## (0 1 0)-oriented AgLa$_{2}$TlS$_{4}$ surface (Cmcm)
ML-r²SCAN+rVV10 results
ionization potential: 4.91 eV

## (1 $\bar{1}$ 0)-oriented Ta$_{2}$CaSrBa$_{2}$O$_{9}$ surface (P$\bar{1}$)
ML-r²SCAN results
ionization potential: 5.02 eV

## Ca2Lu2O5 (R-3m), (11-20) surface
ML-r²SCAN results
ionization potential: 4.49 eV

## (0001)-oriented Mo$_{2}$Pb$_{2}$Te$_{2}$Se$_{3}$ surface (P$\bar{3}$m1)
ML-r²SCAN+rVV10 results
ionization potential: 4.42 eV